Surrogate-model predictions

ML-predicted r2SCAN+rVV10 gives P42/mnm MnF2(110) on P212121 Rb2S5(001) a work of separation of 0.5 J/m².